Machine-learning estimates, not calculations

[ML-estimated r2SCAN+rVV10] Sb(0001) on MgBr2(0001) (remark: this method failed a lab check: work of separation): work of separation = 0.19 J/m²
[ML-estimated r2SCAN+rVV10] Fm-3m PtIn2(111) on Fm-3m Co2MnGe(110): work of separation = 2.2 J/m²
[ML-estimated r2SCAN+rVV10] Pm-3m BaSnO3(100) on Pnma BaCeO3(010): work of separation = 1.33 J/m²
[ML-estimated r2SCAN+rVV10] Fm-3m Cu(111) on Im-3m W(100): work of separation = 4.06 J/m²
[ML-estimated r2SCAN+rVV10] In(001) on LaPt2(100): work of separation = 2.29 J/m²
[ML-estimated r2SCAN+rVV10] P63/mmc Sr(0001) on Im-3m Fe(110): work of separation = 2.25 J/m²
[ML-estimated r2SCAN+rVV10] Cmcm TiSi2(010) on P63/mmc Ti(10-10): work of separation = 4.78 J/m²
[ML-estimated r2SCAN+rVV10] Ru4Si3(001) on HfW2(100): work of separation = 5.26 J/m²
[ML-estimated r2SCAN+rVV10] trigonal Pr2O3(01-11) on Si(111): work of separation = 1.95 J/m²
[ML-estimated r2SCAN+rVV10] CuAu(101) on Pd2Si(0001) (remark: this method has passed no lab check, and failed one on pairs that react): work of separation = 2.58 J/m²
[ML-estimated r2SCAN+rVV10] CoPt(001) on Ta2B(101): work of separation = 4.67 J/m²
[ML-estimated r2SCAN+rVV10] NbRh3(100) on PbF4(001) (remark: this method failed a lab check: work of separation): work of separation = 3.61 J/m²
[ML-estimated r2SCAN+rVV10] Pbam Y4C5(010) on C2/m MgV2O6(001) (remark: this method failed a lab check: work of separation): work of separation = 2.65 J/m²
[ML-estimated r2SCAN+rVV10] BaAg2(011) on WC(10-11): work of separation = 1.79 J/m²
[ML-estimated r2SCAN+rVV10] Cr3Si(111) on Pd2Si(0001): work of separation = 4.92 J/m²
[ML-estimated r2SCAN+rVV10] I41/amd Sn(101) on Cmmm Ta5B6(111): work of separation = 2.64 J/m²
[ML-estimated r2SCAN+rVV10] Pm-3m TiTc(100) on P6/mmm YB2(11-20): work of separation = 4.35 J/m²
[ML-estimated r2SCAN+rVV10] HfIr3(111) on ScCl3(0001) (remark: this method failed a lab check: work of separation): work of separation = 0.45 J/m²
[ML-estimated r2SCAN+rVV10] TiSe(10-10) on Nb3Sn(100): work of separation = 2.25 J/m²
[ML-estimated r2SCAN+rVV10] P63/mmc Ho(0001) on C2/m Pt3Si(110): work of separation = 4.4 J/m²
[ML-estimated r2SCAN+rVV10] BaMgF4(010) on InN(11-20): work of separation = 0.5 J/m²
[ML-estimated r2SCAN+rVV10] ScAl3(110) on PtSn(10-11): work of separation = 3.01 J/m²
[ML-estimated r2SCAN+rVV10] CoGe(001) on Ta2GaC(0001): work of separation = 4.5 J/m²
[ML-estimated r2SCAN+rVV10] CoGe(100) on MoB2(01-12): work of separation = 3.71 J/m²